BCrWO6 (P-31c)
functional: ML-r2SCAN+U
log moment slope with log volume: 0.23

PtRh5Zn6 (Immm)
functional: ML-r²SCAN
interband ε2 (1.5 eV): 10.9

SrHfP2O8 (P-3)
functional: ML-r2SCAN+SOC
conduction spin splitting coefficient α: 0.0000 eV Å

Ir(111) on B-ended ZrB2(0001) (aluminium diboride structure)
functional: ML-r2SCAN+rVV10
remark: this method failed a lab check
work of adhesion (at most twice the metal's surface energy): 5.0 J/m²